Estimates, from a fitted model

# ML-estimated elastic constant C44 [GPa]; ML-estimated θ_D [K]; ML-estimated bulk modulus [GPa]; ML-estimated highest phonon frequency [cm^-1]; ML-estimated average atomic volume [Å³ per atom]
Sr3Tl2V2Cl3F15, 15.7 230 31.9 698 16.96
CaAgF3 (space group Pm-3m), 19.8 320 69 414 14.59
C0.6Cr0.4, 128 770 251 993 8.37
Mn2.43Fe0.47Ba0.072Sr0.048Al1.98Si3O12, 95 710 176 1009 9.93
CuSb3F17, 13.3 230 20.0 748 13.90
Cs3AsO3, 8.6 160 22.8 688 25.7
ZnFeBO4, 70 600 175 1108 9.71
Ni0.9Ag0.1F2, 38.5 410 106 548 11.32
IrVSb (space group F-43m, no. 216), 65 270 156 245 18.05
ZnAg0.75Cu0.25, 59 230 104 188 15.05
MnAlAsO, 40.3 340 77 572 15.62
VOP2, 63 480 117 625 13.60
Ti0.18V0.82, 42.3 350 147 289 14.46
Pd2Pt5S10, 32.9 260 74 381 18.00
Hf0.9Y0.1O1.909 (space group Fm-3m, no. 225), 65 450 200 762 11.52
Zn3N, 32.7 320 86 452 13.75
Ta0.83W0.17, 86 280 211 180 17.68
LiF0.8P0.2, 38.8 580 48.4 575 10.39
YSiCo (space group P-62m), 90 420 102 343 16.94
Pt0.96Rh0.04Bi2, 26.5 180 106 153 25.0
NdRh0.3Ir1.7, 73 230 177 231 18.29
LuCo2B2C, 60 420 211 1123 10.46
TiZnF6, 39.6 380 22.0 655 12.84
Ca0.01Ba0.99, 9.5 110 9.2 90.6 63.5